To the reader: each result here is what a machine-learned model estimates the named functional would give, not a calculation or measurement. Some random noise has been added.

We report the ML-HSE06 binding energy of the complex for neutral defects (> 0 is attractive) for the S–vacancy complex (S_O–V_O) in θ-aluminium oxide as 0.2 eV.
Note that the ML-HSE06 pairing energy (positive = bound) for neutral pair from neutral constituents for B on Hf's site next to interstitial Au in HfSiO4 (I41/amd) is 4.5 eV.
Note that the ML-HSE06 E_b (energy cost of separating the pair) for neutral defects for the Mo–C complex (Mo_Ti–C_O) in anatase titanium(IV) oxide is 2.18 eV.
With exchange and correlation described by ML-HSE06, the pairing energy for neutral pair from neutral constituents (isolated defects minus complex) for a Mn interstitial next to a Mo interstitial in zinc-blende ZnSe (F4̄3m, cubic) is about 2.4 eV.
The ML-HSE06 Eb (neutral pair from neutral constituents, isolated defects minus complex) for Al-site Cr complexed with a La vacancy defect in rhombohedral LaAlO₃ (No. 167) is about 0.9 eV.
The short answer is that the ML-HSE06 complex binding energy (energy cost of separating the pair) for neutral pair from neutral constituents for the niobium–bismuth complex (Nbᵢ–Bi_O) in cuprite Cu₂O is about 1.0 eV.
